According to ML-r2SCAN+rVV10, Pd (001) deposited on MoB (110) (remark: this method failed a lab check) has an ideal work of separation of 4.11 J m⁻².

According to ML-r2SCAN+rVV10, CuAu(101) on Ca-ended CaTiO3(010) (orthorhombic perovskite structure) (remark: this method failed a lab check) has an ideal work of separation of 0.89 J m⁻².

According to ML-r2SCAN+rVV10, Ti (0001) deposited on B-terminated ReB2 (0001) (remark: this method failed a lab check) has an ideal work of separation of 5.70 J m⁻².

According to ML-r2SCAN+rVV10, Cu3Au (111) deposited on NaTaO3 (001) (remark: this method failed a lab check) has an ideal work of separation of 0.75 J m⁻².

At the ML-r2SCAN+rVV10 level, Ni (111) deposited on Zr-terminated Zr2SnC (0001) (remark: this method failed a lab check) shows an ideal work of separation of 4.78 J m⁻².

At the ML-r2SCAN+rVV10 level, K (110) deposited on VB (111) (remark: this method failed a lab check) shows an ideal work of separation of 1.16 J m⁻².

According to ML-r2SCAN+rVV10, Ca(111) on Ca-ended CaSnO3(010) (orthorhombic perovskite structure) (remark: this method failed a lab check) has an ideal work of separation of 1.39 J m⁻².

According to ML-r2SCAN+rVV10, TiAl(101) on GeO2(0001) (quartz structure) (remark: this method failed a lab check) has an ideal work of separation of 1.81 J m⁻².

At the ML-r2SCAN+rVV10 level, Zr (0001) deposited on MgAl2O4 (001) (remark: this method failed a lab check) shows an ideal work of separation of 1.28 J m⁻².

At the ML-r2SCAN+rVV10 level, La (111) deposited on rutile-structured TiO2 (100) (remark: this method failed a lab check) shows an ideal work of separation of 2.11 J m⁻².

At the ML-r2SCAN+rVV10 level, Al3Sc(111) on YF3(001) (β-YF3 structure) (remark: this method failed a lab check) shows an ideal work of separation of 0.71 J m⁻².

According to ML-r2SCAN+rVV10, CuAu (101) deposited on LaGaO3 (100) (remark: this method failed a lab check) has an ideal work of separation of 1.07 J m⁻².

At the ML-r2SCAN+rVV10 level, K (110) deposited on Y2Si2O7 (110) (remark: this method failed a lab check) shows an ideal work of separation of 0.43 J m⁻².

According to ML-r2SCAN+rVV10, Nb (110) deposited on CaCO3 (10−14) (remark: this method failed a lab check) has an ideal work of separation of 0.89 J m⁻².

According to ML-r2SCAN+rVV10, Au (111) deposited on Mo-terminated Mo3Si (110) (remark: this method failed a lab check) has an ideal work of separation of 3.45 J m⁻².

According to ML-r2SCAN+rVV10, Ca (111) deposited on PtSi (111) (remark: this method failed a lab check) has an ideal work of separation of 2.62 J m⁻².

At the ML-r2SCAN+rVV10 level, Cu3Au (111) deposited on N-terminated MoN (11−20) (remark: this method failed a lab check) shows an ideal work of separation of 1.40 J m⁻².

According to ML-r2SCAN+rVV10, TiAl (101) deposited on Li2O (110) (remark: this method failed a lab check) has an ideal work of separation of 1.43 J m⁻².

At the ML-r2SCAN+rVV10 level, Ni (111) deposited on TiSi-terminated Ti5Si3 (10−11) (remark: this method failed a lab check) shows an ideal work of separation of 4.12 J m⁻².

At the ML-r2SCAN+rVV10 level, K (110) deposited on ZrSi (111) (remark: this method failed a lab check) shows an ideal work of separation of 0.87 J m⁻².

According to ML-r2SCAN+rVV10, Li (110) deposited on ThO2 (111) (remark: this method failed a lab check) has an ideal work of separation of 0.81 J m⁻².

According to ML-r2SCAN+rVV10, Cu3Au (111) deposited on β-gallia-structured Al2O3 (100) (remark: this method failed a lab check) has an ideal work of separation of 0.56 J m⁻².

At the ML-r2SCAN+rVV10 level, AgMg (110) deposited on Mo2N (101) (remark: this method failed a lab check) shows an ideal work of separation of 2.29 J m⁻².

According to ML-r2SCAN+rVV10, In (101) deposited on Sc2Si2O7 (110) (remark: this method failed a lab check) has an ideal work of separation of 0.40 J m⁻².

At the ML-r2SCAN+rVV10 level, Pt (111) deposited on Ti-terminated Ti2SnC (0001) (remark: this method failed a lab check) shows an ideal work of separation of 6.14 J m⁻².

According to ML-r2SCAN+rVV10, Ag (001) deposited on Y-terminated YB2 (0001) (remark: this method failed a lab check) has an ideal work of separation of 2.55 J m⁻².

According to ML-r2SCAN+rVV10, Sb(0001) on C-ended MoC(0001) (tungsten carbide structure) (remark: this method failed a lab check) has an ideal work of separation of 1.80 J m⁻².

At the ML-r2SCAN+rVV10 level, Sb(0001) on BaWO4(001) (scheelite structure) (remark: this method failed a lab check) shows an ideal work of separation of 0.27 J m⁻².

According to ML-r2SCAN+rVV10, La (111) deposited on TiSi-terminated Ti5Si3 (10−11) (remark: this method failed a lab check) has an ideal work of separation of 2.65 J m⁻².

At the ML-r2SCAN+rVV10 level, TiAl (101) deposited on LaScO3 (001) (remark: this method failed a lab check) shows an ideal work of separation of 1.82 J m⁻².

At the ML-r2SCAN+rVV10 level, Pd (111) deposited on VSi2 (0001) (remark: this method failed a lab check) shows an ideal work of separation of 4.53 J m⁻².

At the ML-r2SCAN+rVV10 level, Cu (001) deposited on Ti-terminated Ti2GaC (0001) (remark: this method failed a lab check) shows an ideal work of separation of 4.29 J m⁻².